According to ML-HSE06 + spin-orbit coupling, the In0.8125Al0.1875As0.25P0.75/InxGa1−xAs (x = 0.75) heterojunction on a (001) InP substrate (remark: this method failed a lab check) has a conduction band lineup (second layer measured from the first layer) of -0.56 eV.
At the ML-r²SCAN with HSE06 band edges level, interstitial O in RbNa2TlO2 (Immm) (remark: further charges may be stable) shows a trap level Et − Ev (0/-1) of 1.40 eV.
At the ML-RPBE level, the Nb5Si2P (411) surface (I4/mcm) shows a RPBE ΔE_ads(*H) of -0.96 eV.
According to ML-GGA-PBEsol, ScFe4Zn8 (I4/mmm) has a resistivity ρ at 300 K of 32.2 μΩ-cm.
At the ML-r²SCAN level, La5Fe2Al (I4/mcm) shows a predicted bandgap energy of 0.00 eV.
At the ML-r²SCAN level, ErFe2Ge2C (P4/mmm) shows a bulk modulus K of 133 GPa.
At the ML-HSE06 + spin-orbit coupling level, GaP/AlAs0.4375P0.1875Sb0.375 on GaAs(110) (remark: this method failed a lab check) shows a valence band lineup (first layer measured from the second layer) of -0.42 eV.
According to ML-r²SCAN, Hf2Ni2AlSb (I-42d) has a hole mass of 1.22 m0.
At the ML-r²SCAN level, Nb9Co7 (Pm-3m) shows a G of 73 GPa.
At the ML-r²SCAN level, the (0001) surface of HgPdF6 (R-3) (from the bulk band edges) shows a valence band maximum below the vacuum level of 9.53 eV.
According to ML-r²SCAN, Fe4SnNi (F-43m) has a formation energy of 0.09 eV/atom.
At the ML-r²SCAN level, the TiSi2O6 (010) surface (Pbcn) shows a valence band maximum below the vacuum level of 8.21 eV.
According to ML-r²SCAN, Ca2Y2Mg3 (R-3m) has a formation energy of -0.01 eV/atom.
According to ML-r²SCAN, the Rh–Re antisite pair in Ca4Re6Pt2Rh3 (P-3m1) (charge: 0) has a defect formation energy E_form of a closely spaced antisite pair of 0.47 eV.
According to ML-r²SCAN+rVV10 with HSE06 band edges, a graphite contact to 1L BiOI (remark: this method failed a lab check) has a Schottky barrier height for electrons of -0.15 eV.
At the ML-r²SCAN level, Sr7YB4Rh6Au3 (Pmmm) shows a predicted bandgap energy of 0.00 eV.
According to ML-r²SCAN+rVV10 with HSE06 band edges, orthorhombic YGe(010) on an orthorhombic As2O5(100) substrate (remark: this method failed a lab check) has a Schottky barrier height for electrons of 0.00 eV.
According to ML-GGA-PBEsol, ErScSe2 (P4/mmm) has a resistivity ρ at 300 K of 33.4 μΩ-cm.
At the ML-r²SCAN level, Er3MgHg4 (Im-3m) (remark: 4f levels left out) shows a predicted bandgap energy of 0.00 eV.
At the ML-r²SCAN level, the BaPa2O6 (010) surface (Immm) shows a surface energy σ of 0.80 J/m².
According to ML-r²SCAN+rVV10 with HSE06 band edges, Mo(110) on a ZrO2(101) (tetragonal zirconia type) substrate has a Schottky barrier height for electrons of 1.53 eV.
At the ML-r²SCAN+rVV10 level, Sb(0001) on a CrB-structured NbB(010) substrate (remark: this method failed a lab check) shows an interfacial work of separation of 2.42 J/m².
At the ML-r²SCAN level, the Ti host with V solute at T = 600 K shows a free energy change per solute atom on segregation from the bulk to grain boundaries of -0.24 eV.
At the ML-r²SCAN+rVV10 with HSE06 band edges level, Pa-3 RuTe2(100) on Fd-3m Si(100), fit 2 shows a valence band lineup (film measured from the substrate) of -0.70 eV.
At the ML-r²SCAN level, a-Te0.66P0.34O2.17 (remark: a learned potential made the glass) shows an ε(0) of 17.6.
According to ML-r²SCAN, AuCr on amorphous HfO2 with 7 O/nm² between them (remark: a learned potential made the glass) has a W_sep (unrelaxed) of 3.00 J/m².
According to ML-r²SCAN, the (10-1) surface of Mg2CuWO6 (P21) has a valence band maximum below the vacuum level of 6.30 eV.
According to ML-r²SCAN+rVV10 with HSE06 band edges, I-42d CuBS2(101) on R-3m Sb2Te3(0001) has a valence band lineup (film measured from the substrate) of -0.45 eV.
According to ML-r²SCAN, amorphous HfO2 with a Lu3La metal gate (remark: a learned potential made the glass; this method failed a lab check) has an effective work function (EWF) of 3.30 eV.
At the ML-HSE06 + spin-orbit coupling level, the InxGa1−xAs (x = 0.125)/Al0.9375Ga0.0625As0.9375Sb0.0625 heterojunction on a (001) GaAs0.875P0.125 substrate (remark: this method failed a lab check) shows a conduction band lineup (second layer measured from the first layer) of 0.17 eV.
According to ML-r²SCAN+rVV10, monolayer MoSSe (Se side down) on Pb(100) has a Wad (unrelaxed) of 0.38 J/m².
According to ML-r²SCAN+rVV10 with HSE06 band edges, a substitutional vanadium impurity at the Ga site in Li2GaAlTe4 (I-4) (remark: further charges may be stable) has a trap level Et − Ev (0/-1) of 1.88 eV.